Formula	Symmetry	Method	Result
BaSr₁₂Ca₆	R3̄, rhombohedral	ML-r2SCAN	λ × ρ_0 46 ×10⁻¹⁶ Ω m²
Y₄C₅(010) on CuInO₂(011̄2)	-	ML-r²SCAN+rVV10	interface dipole Δ -1.2 eV
Al₄In₄Co₃TeO₂₄	P321, trigonal	ML-r2SCAN	r²SCAN energy gap without spin-orbit interaction 0.6 eV
AlZnCr₈GaCu	P6₃/mmc, hexagonal	ML-r2SCAN	C44 67 GPa
Rb2MoClBr5	I4mm	ML-r²SCAN+U+rVV10 shifted to the HSE06 gap	birefringence value (Δn) at λ = 589 nm 0.16
Ta₃AlIn₂Au₃	P4/nmm, tetragonal	ML-r2SCAN	imaginary part of the interband dielectric function at 0.5 eV 50
BaORh2In4	Amm2	ML-r2SCAN	smallest principal value of unscreened ħω_p 2.9 eV
AgBi₂IO₈	C2/m, monoclinic	ML-r2SCAN	ρλ along the worst axis 153 ×10⁻¹⁶ Ω m²
Tl₂₆H₃₆Br₂O₄	P1̄, triclinic	ML-r2SCAN	r²SCAN energy gap without spin-orbit interaction 1.9 eV
C15H14N2O2Se	P-1	ML-r²SCAN+rVV10 shifted to the HSE06 gap	predicted optical absorption onset relative to E_g 0.06 eV
Sr₂Ge₃InAl₄	P4̄m2, tetragonal	ML-r2SCAN	C11 77 GPa
HgInAlSe₄	I4̄, tetragonal	ML-r²SCANh, of the electrons alone, at long wavelengths	optical index n 2.6